# Approximate values from a learned model for real and hypothetical materials

HfN(100)/single-layer SnS2 | ML-r²SCAN+rVV10 with HSE06 band edges (remark: this method failed a lab check) | electron barrier: 0.20 eV
monolayer TiS3 on Cd(10-10) | ML-r²SCAN+rVV10 with HSE06 band edges (remark: this method failed a lab check) | electron barrier: 0.17 eV
HfTe2/single-layer ZrNCl | ML-r²SCAN+rVV10 with HSE06 band edges (remark: this method failed a lab check) | electron barrier: 0.32 eV
TaN(110)/single-layer α-In2Se3 (tetrahedral In down) | ML-r²SCAN+rVV10 with HSE06 band edges (remark: this method failed a lab check) | electron barrier: 0.47 eV
RhTe2/single-layer α-In2Se3 (tetrahedral In down) | ML-r²SCAN+rVV10 with HSE06 band edges (remark: this method failed a lab check) | electron barrier: 0.99 eV
Mg(0001)/single-layer SnS | ML-r²SCAN+rVV10 with HSE06 band edges (remark: this method failed a lab check) | electron barrier: 0.65 eV
Ti(10-10)/single-layer GeSe | ML-r²SCAN+rVV10 with HSE06 band edges (remark: this method failed a lab check) | electron barrier: 0.92 eV
monolayer ZrS3 on TiN(110) | ML-r²SCAN+rVV10 with HSE06 band edges (remark: this method failed a lab check) | electron barrier: 0.20 eV
NbS2/single-layer GeS | ML-r²SCAN+rVV10 with HSE06 band edges (remark: this method failed a lab check) | electron barrier: 2.21 eV
Ni(111)/single-layer WSi2N4 | ML-r²SCAN+rVV10 with HSE06 band edges (remark: this method failed a lab check) | electron barrier: 0.78 eV
monolayer MoSSe (S side down) on Mg(0001) | ML-r²SCAN+rVV10 with HSE06 band edges (remark: this method failed a lab check) | electron barrier: 0.30 eV
ZrC(100)/single-layer SnS | ML-r²SCAN+rVV10 with HSE06 band edges (remark: this method failed a lab check) | electron barrier: 1.19 eV